SrV4Ga2As2Au2 (space group P1, No. 1) by ML-r2SCAN meta-GGA => interband ε2 (3 eV) 15.3